a-SiCaON (26.5 at.% Si, 18.4 at.% Ca, 22 at.% O and 33 at.% N) was studied in ML-r²SCAN+rVV10 (remark: a learned potential made the glass), where its formation energy E_f equals -2.03 eV atom⁻¹.
amorphous W15Ag9Te64Bi12 was studied in ML-r²SCAN+rVV10 (remark: a learned potential made the glass), where its formation energy E_f equals 0.01 eV atom⁻¹.
Within ML-r²SCAN+rVV10, amorphous niobium tantalum oxide (Nb0.62Ta0.38O2.5) (remark: a learned potential made the glass) is found to have a formation energy E_f of -2.90 eV atom⁻¹.
a-Si:H (18 at.% H, density 2.140 g/cm³) was studied in ML-r²SCAN+rVV10 (remark: a learned potential made the glass), where its formation energy E_f equals 0.25 eV atom⁻¹.
amorphous zirconium tungsten hafnium tellurium oxide (W/(Zr+W+Hf+Te) = 0.42, Hf/(Zr+W+Hf+Te) = 0.11, Te/(Zr+W+Hf+Te) = 0.05) was studied in ML-r²SCAN+rVV10 (remark: a learned potential made the glass), where its formation energy E_f equals -2.85 eV atom⁻¹.
amorphous Te56W22Nb22 oxide was studied in ML-r²SCAN+rVV10 (remark: a learned potential made the glass), where its formation energy E_f equals -1.77 eV atom⁻¹.
Within ML-r²SCAN+rVV10, amorphous zinc phosphorus aluminum oxide (P/(Zn+P+Al) = 0.15, Al/(Zn+P+Al) = 0.12) (remark: a learned potential made the glass) is found to have a formation energy E_f of -2.03 eV atom⁻¹.
Within ML-r²SCAN+rVV10, amorphous hafnium niobium silicon oxide (Nb/(Hf+Nb+Si) = 0.31, Si/(Hf+Nb+Si) = 0.13) (remark: a learned potential made the glass) is found to have a formation energy E_f of -3.33 eV atom⁻¹.